Properties predicted by machine learning for materials that may not exist.

At the ML-r2SCAN level, Ba2 N3 Sb1 (P-1) shows an electron effective mass including polaronic renormalisation of 0.7 m_e.